crystal	symmetry	case	method	migration barrier [eV]
Bi$_{2}$Te$_{2}$Se	#166	migration of the selenium vacancy, ion charge: -2, path: the easiest	ML-r2SCAN+rVV10 on a learned potential's paths	1.57
lithium ferrophosphate (LiFePO$_{4}$)	#62	migration of the oxygen vacancy, ion charge: -2, path: the easiest	ML-r2SCAN on a learned potential's paths	0.76
copper chromium selenide (CuCr$_{5}$Se$_{8}$)	#216	migration of the selenium vacancy, path: the easiest	ML-r2SCAN+rVV10 on a learned potential's paths	1.03
ZrTi7Zn4Cd4O24	P-1	Cd migration by the vacancy mechanism, charge: 2, path: the easiest	ML-r2SCAN on a learned potential's paths	1.37
Y-Ti-Ir compound YTi$_{7}$Ir$_{8}$	#225	migration of the iridium vacancy, path: the easiest	ML-r2SCAN on a learned potential's paths	1.93
Ba2Zr6O13	C2/m	Ba migration by the interstitial mechanism, charge: 2, path: the easiest	ML-HSE06 on a learned potential's paths	2.48
VSi$_{23}$O$_{48}$	#1	Si$_{\mathrm{i}}$ migration, ion charge: 2, path: the easiest	ML-HSE06 on a learned potential's paths	1.80
NbZn$_{2}$Fe$_{2}$Co$_{2}$Ge	#8	Fe$_{\mathrm{i}}$ migration, path: the easiest	ML-r2SCAN on a learned potential's paths	0.50